Surrogate-model predictions

Q: What does ML-DFT-r2SCAN give for Mo migration by the interstitial mechanism in SiC [F-43m] (3C, charge +4)?
A: The migration barrier is 3.06 eV.

Task: estimate the surrogate DFT-HSE06 result for bromine interstitial migration in β-Ga₂O₃ [C2/m, #12] (q=+3).
Answer: migration barrier 0.93 eV

Task: estimate the surrogate DFT-r2SCAN result for antimony interstitial migration in diamond-cubic Ge [Fd3̄m, #227] (q=0).
Answer: migration barrier 0.69 eV

Task: estimate the estimated DFT-HSE06 result for cobalt interstitial migration in orthorhombic YF₃ [Pnma, #62] (q=+2).
Answer: migration barrier 1.68 eV

Q: What does surrogate DFT-r2SCAN give for helium interstitial migration in zinc blende CdTe [F4̄3m, #216] (q=0)?
A: The migration barrier is 0.57 eV.